Machine-learning estimates, not calculations

Compound; Space group; Case; Method; Result
ZB GaAs; -; C–Si complex (C_Ga–Si_As); estimated HSE06; E_bind (positive means attraction) for n-type limit, EF = Ec 0.81 eV
3C-SiC; -; B–Sn complex (B_C–Sn_Si); ML-estimated HSE06; E_bind (positive means attraction) for (B_C-Sn_Si)^{0} from B_C^{0} + Sn_Si^{0} 0.45 eV
monoclinic ordered Hf0.5Zr0.5O2; Pc, No. 7; Ag–Sr complex (Ag_Zr–Sr_Zr), chemically ordered alloy; ML-HSE06; E_bind (positive means attraction) for (Ag_Zr-Sr_Zr)^{+} from Ag_Zr^{0} + Sr_Zr^{+} 0.88 eV
monoclinic ZrO2; P21/c; Al on Zr's site next to Ba on Zr's site; ML-estimated HSE06; E_bind (positive means attraction) for (Al_Zr-Ba_Zr)^{3-} from Al_Zr^{-} + Ba_Zr^{2-} 0.57 eV
rutile TiO2; P42/mnm; C on Ti's site next to Re on Ti's site; ML-predicted HSE06; E_bind (positive means attraction) for EF = Ev + Eg/2 0.68 eV
θ-Al2O3; -; La–La complex (La_Al–La_Al); estimated HSE06; E_bind (positive means attraction) for (La_Al-La_Al)^{+} from La_Al^{0} + La_Al^{+} 0.33 eV
bixbyite In2O3; -; Be–Ca complex (Be_In–Ca_In); ML-predicted HSE06; E_bind (positive means attraction) for (Be_In-Ca_In)^{2-} from Be_In^{-} + Ca_In^{-} -0.19 eV
monoclinic Ga1 In1 O4 Zn1; P2/m, No. 10; Na–Sn complex (Na_In–Sn_In), chemically ordered alloy; ML-predicted HSE06; E_bind (positive means attraction) for neutral pair from neutral constituents 2.91 eV
2H-WSe2; P63/mmc; Sr on W's site next to a vacancy of Se; estimated HSE06; E_bind (positive means attraction) for (Sr_W-V_Se)^{0} from Sr_W^{0} + V_Se^{0} 1.6 eV
cubic B1 N1; F-43m, No. 216; C–Cl complex (C_B–Cl_i); ML-estimated HSE06; E_bind (positive means attraction) for neutral pair from neutral constituents 3.12 eV
zinc blende Si0.5Ge0.5; F-43m, No. 216; Sr–Cr complex (Sr_Ge–Cr_i), chemically ordered alloy; ML-predicted HSE06; E_bind (positive means attraction) for p-type limit, EF = Ev 0.87 eV
Si-I; -; Li–Na complex (Li_i–Na_i); ML-HSE06; E_bind (positive means attraction) for (Li_i-Na_i)^{0} from Li_i^{+} + Na_i^{+} + 2 e⁻ 0 eV